Estimated by a model fitted to DFT

Formula & Functional & Work of separation [J/m2] \\
\hline
ZrNi3(10-10) (P63/mmc)/ScAl3(111) (Pm-3m) & surrogate r2SCAN+rVV10 & 4 \\
Na2O(110) (Fm-3m)/Sr2Nb2O7(010) (Cmc21) & surrogate r2SCAN+rVV10 & 1.3 \\